Approximate values: calculated results with some random noise added.

The partition energy (inside AlN less inside GaN) that approximate r²SCAN assigns to Bi_N at the AlN/GaN(0001) interface (areal density 2.85 × 10¹⁴ cm⁻²) is about 2.09 eV.
For the migration barrier (in all three dimensions) for Cu migration by the interstitial mechanism in LaAlO3 (R-3c, rhombohedral, charge +2, unpaired electrons: 1), the approximate r²SCAN value is 2.1 eV.
Going by approximate r2SCAN+rVV10 with HSE06 band edges, the electron barrier from the lower sheet into the upper for monolayer HfSSe stacked on monolayer PtTeS should be about 0.6 eV.
If approximate r2SCAN+rVV10 is used for MoO3(100) deposited on HgCdTe2(100) [zincblende (110)], the resulting work of separation is about 0.38 J/m².
This section concerns SnSe on MoS2 (remark: this method failed a lab check: barrier for holes), whose hole barrier from the lower sheet into the upper in approximate r2SCAN+rVV10 with HSE06 band edges is about -1.27 eV.
The approximate HSE06 migration barrier (in all three dimensions) for Br migration by the interstitial mechanism in SrTiO3 (I4/mcm, tetragonal, charge +1) (remark: The lowest form's or the saddle's largest moves, in the smaller cell and then in HSE06, add up to over 0.8 Å, so HSE06's value is less sure) is 1.25 eV.
For a F_O-Mg_Hf pair in monoclinic HfO2 (P21/c, No. 14) (remark: the host may rearrange around F_O–Mg_Hf(+1)), approximate PBE0 gives the transition level above valence band (+1/-1) as about 1.2 eV.
Approximate HSE06 + spin-orbit coupling shift of the electron barrier for the Ge-site In impurity in the amorphous overlayer of the Ti0.50(Si,Ge)0.50/Si0.5Ge0.5 contact (wide sample #4, site #15, neighbors Ti ×5, Ge ×2, Si ×2): 0.03 eV.
In the approximate HSE06 description of Mo migration by the interstitial mechanism in C (Fd-3m, diamond-cubic, charge 0) (remark: At the highest saddle the closed shell isn't the lowest electronic state), the migration barrier (in all three dimensions) is about 4.07 eV.
The approximate r2SCAN+rVV10 with HSE06 band edges data give the electron barrier for Ir(111) on a CaWO4(001) (scheelite type) substrate as 1.21 eV.
According to approximate HSE06, the energy relative to the main interface site (in place of Ge, in the interior of Ge) for Mg substituting for Ge or Si at the interface of Ge grown on Si0.25Ge0.75(001) (areal density 1.59 × 10¹⁴ cm⁻²) (remark: the alloy is an ordered stand-in) equals about -0.1 eV.
According to approximate r²SCAN, the migration barrier (in all three dimensions) for Zn hopping between interstitial positions in tetragonal TiSrO3 (q=+2) equals 0.8 eV.
The approximate r²SCAN metastable transition level above valence band (+2/+1) for Si on Al's site next to Si on Al's site in zinc-blende AlAs (F-43m) is 1.62 eV.
